ML estimates.

compound, space group, method, ωp [eV]
HfRe4BOs2W2C4, No. 156, ML-DFT-r2SCAN, 3.35
Sr-Mn-Ga compound SrMnGa3, No. 13, ML-DFT-r2SCAN, 2.19
Ta3VCo4, P4/mmm, ML-DFT-r2SCAN, 3.64
Yb-Ir-Ga compound YbIr2Ga2, No. 139, ML-DFT-r2SCAN, 3.68